Estimates, from a fitted model

Columns: ML-estimated indentation hardness [GPa]; ML-estimated volume per atom [Å³]; ML-estimated highest phonon frequency [cm⁻¹]
FeSi<sub>0.9</sub>Ge<sub>0.1</sub> = 11.6 11.4 457
Ti<sub>0.78</sub>Nb<sub>0.22</sub>Si = 13.7 14.9 465
CuHgAsS<sub>3</sub> = 1.45 21 378
Be<sub>4</sub>Au<sub>2</sub>As<sub>7</sub> (C2/m) = 5.5 17.3 518
HoN12 = 1.69 15.6 2477
SiAsRh = 8.9 15.5 410
Zr<sub>3</sub>B<sub>4</sub> = 21.6 12.0 733